Hf₃Zr₃Ga₂F₃₀ (space group R3̄c, no. 167); ML-r2SCAN (remark: without LO-TO splitting); highest-frequency Γ mode without LO–TO splitting 699 cm-1
Fr₃Al₂P₃ (space group P2₁/m, no. 11); ML-r2SCAN+rVV10 (remark: without LO-TO splitting); highest-frequency Γ mode without LO–TO splitting 439 cm-1
Eu₃As₂Se₈ (space group R3̄c, no. 167); ML-r2SCAN+rVV10 (remark: without LO-TO splitting); highest-frequency Γ mode without LO–TO splitting 264 cm-1
Mn₃TaN (space group Pm3̄m, no. 221); ML-r2SCAN (remark: without LO-TO splitting); highest-frequency Γ mode without LO–TO splitting 616 cm-1
CuGa5Te8 (space group P-42m); ML-r2SCAN (remark: without LO-TO splitting); highest-frequency Γ mode without LO–TO splitting 232 cm-1
SrCa₂SnTe₄ (space group Cm, no. 8); ML-r2SCANh (remark: without LO-TO splitting); highest-frequency Γ mode without LO–TO splitting 180 cm-1
BaY(BO₃)F₂ (space group P6₃/m, no. 176); ML-r2SCAN (remark: without LO-TO splitting); highest-frequency Γ mode without LO–TO splitting 1257 cm-1
Sc₃TaO₇ (space group C222₁, no. 20); ML-r2SCAN (remark: without LO-TO splitting); highest-frequency Γ mode without LO–TO splitting 903 cm-1
Fe2MoO6 (space group P42/mnm); ML-r2SCAN+U (remark: without LO-TO splitting); highest-frequency Γ mode without LO–TO splitting 816 cm-1
Dy2O2Se (space group P-3m1); ML-r2SCANh (remark: without LO-TO splitting); highest-frequency Γ mode without LO–TO splitting 460 cm-1
Ca4Zr3TiO12 (space group P-1); ML-r2SCAN (remark: without LO-TO splitting); highest-frequency Γ mode without LO–TO splitting 780 cm-1
Li₂CN₂ (space group P1̄, no. 2); ML-r2SCAN+rVV10 (remark: without LO-TO splitting); highest-frequency Γ mode without LO–TO splitting 2161 cm-1